Machine-learning estimates, not calculations

We ran estimated r2SCAN on Cu in interstitial configuration in charge state +2 in SnO (tetragonal) and found that its migration barrier is 0.62 eV.